Neural-network predictions (not simulated directly).

crystal & space group & system & theory & remark & result \\
\hline
rhombohedral Co12 Ge1 & R-3 & - & ML-r²SCAN & - & shear modulus of elasticity 80 GPa \\
tetragonal Al2 Be1 Te4 & I-4 & - & ML-r²SCAN & - & average lattice thermal conductivity κL at room temperature without isotope scattering (Boltzmann transport equation, r2SCAN) 10 W/mK \\
amorphous Si88Al12 oxynitride with 80% N & - & - & ML-r2SCAN with HSE06's shift & a learned potential made the glass; this method failed a lab check & predicted Tauc bandgap Eg 4.8 eV \\
tetragonal Ag2 Sc1 Te4 Y1 (103) & I4_1/amd & - & ML-r²SCAN & - & E_surf 0.4 J m-2 \\
orthorhombic H1 O2 Sc1 & Pmn2_1 & - & ML-r2SCAN+rVV10 & - & incompressibility 128 GPa \\
tetragonal Fe2 Ge1 S8 Zn3 & P-42_1c & - & ML-HSE06+D3 & - & E_form -0.7 eV atom⁻¹ \\
bcc Nb & - & dilute limit of P doping & ML-r²SCAN & - & ΔH_sol (elemental solute reference) -1.4 eV \\
NaGdTi2O6 & Pmn21 & - & ML-r2SCAN+U, with HSE06's ε∞ & - & static dielectric constant 90 \\